Surrogate-model predictions

| formula | space group | system | functional | remark | result |
|---|---|---|---|---|---|
| HfO2 | Pca21 | Lu on Hf's site next to a vacancy of Hf | surrogate HSE06 | shallow levels aren't counted | transition level above valence band (-2/-3) 2.02 eV |
| HfZrO$_{4}$ | Pc | Si-Al pair (Si$_{Zr}$–Al$_{Hf}$), ordered alloy | surrogate HSE06 | shallow levels aren't counted | transition level above valence band (-1/-3) 5.26 eV |
| alpha-quartz SiO$_{2}$ | - | C-Sc pair (C$_{i}$–Sc$_{Si}$) | surrogate HSE06 | shallow levels aren't counted | transition level above valence band (-1/-2) 6.45 eV |
| alpha-Al$_{2}$O$_{3}$ | - | Cu-As pair (Cu$_{i}$–As$_{Al}$) | ML-estimated HSE06 | shallow levels aren't counted | transition level above valence band (+1/-1) 5.4 eV |
| 4H-SiC | P6$_{3}$mc | Fe-Cu pair (Fe$_{i}$–Cu$_{i}$) | surrogate HSE06 | shallow levels aren't counted | transition level above valence band (+2/+1) 1.5 eV |
| β-Ga2O3 | C2/m | vacancy of O next to interstitial Mn | estimated HSE06 | shallow levels aren't counted | transition level above valence band (+4/+3) 1.79 eV |
| h-BN | P6$_{3}$/mmc | Si-In pair (Si$_{N}$–In$_{B}$) | ML-HSE06 | shallow levels aren't counted | transition level above valence band (+3/+2) 0.96 eV |
| β-Si$_{3}$N$_{4}$ | P6$_{3}$/m | O-K pair (O$_{N}$–K$_{Si}$) | estimated HSE06 | shallow levels aren't counted | transition level above valence band (+2/+1) 0.12 eV |